Predictions of a model fitted to DFT.

ML-r²SCAN+U shifted to the HSE06 gap run on orthorhombic NaUHg₃ (space group #62) finished: direct optical absorption onset E_onset at 10 μm⁻¹ = 1.17 eV
ML-r²SCAN+U shifted to the HSE06 gap run on monoclinic Ag₂Fe(HPO₄)(PO₄) (space group #4) finished: direct optical absorption onset E_onset at 10 μm⁻¹ = 2.97 eV
ML-r²SCAN+rVV10 shifted to the HSE06 gap run on C14H14O2S (space group Pc) finished: direct optical absorption onset E_onset at 10 μm⁻¹ = 4.28 eV
ML-r²SCAN+rVV10 shifted to the HSE06 gap run on Sn2TeSe6 (space group C2/m) finished: direct optical absorption onset E_onset at 10 μm⁻¹ = 1.72 eV
ML-r²SCAN shifted to the HSE06 gap run on Sc(GaF4)3 (space group P63/m) finished: direct optical absorption onset E_onset at 10 μm⁻¹ = 8.81 eV
ML-r²SCAN+rVV10 shifted to the HSE06 gap run on rhombohedral Y₃Ag₃CeSe₈ (space group #166) finished: direct optical absorption onset E_onset at 10 μm⁻¹ = 2.17 eV
ML-r²SCAN shifted to the HSE06 gap run on triclinic La₇TbBi₇IO₃₂ (space group #1) finished: direct optical absorption onset E_onset at 10 μm⁻¹ = 3.02 eV
ML-r²SCAN shifted to the HSE06 gap run on orthorhombic Rb₂LiSm(BO₃)₂ (space group #57) finished: direct optical absorption onset E_onset at 10 μm⁻¹ = 7.35 eV
ML-r²SCAN shifted to the HSE06 gap run on Ag6GeClF7 (space group I4/m) finished: direct optical absorption onset E_onset at 10 μm⁻¹ = 3.09 eV
ML-r²SCAN shifted to the HSE06 gap run on orthorhombic Y₂MgPtO₆ (space group #71) finished: direct optical absorption onset E_onset at 10 μm⁻¹ = 4.68 eV
ML-r²SCAN+U+rVV10 shifted to the HSE06 gap run on trigonal NiS₂O₆F₂ (space group #147) finished: direct optical absorption onset E_onset at 10 μm⁻¹ = 7.08 eV
ML-r²SCAN+rVV10 shifted to the HSE06 gap run on Rb3H2I (space group P-3m1) finished: direct optical absorption onset E_onset at 10 μm⁻¹ = 4.65 eV